Formula; Space group; Case; Method; Result
P4/nmm PrOI(001) on Pn-3m Cu2O(111); -; -; ML-r2SCAN+rVV10; interfacial dipole -1.0 eV
CaSnGeP2; #194; at T = 300 K; ML-r2SCAN; lattice contribution to the thermal diffusivity 3.0 mm²/s
calcium metaantimonate; #60; (010) face, from the bulk band edges; ML-r2SCAN+U; electron affinity χ 4.8 eV
Ca2AgNi4Sn3; #115; -; ML-r2SCAN; imaginary part of the dielectric constant due to interband transitions at 5 eV 5.6